Predictions of a model fitted to DFT for known or invented materials (not simulated directly):

Calculations on a Mn electrode on ZrO2 with ML-r2SCAN (remark: a learned potential made the glass) yield an unrelaxed W_sep of 3.01 J m⁻².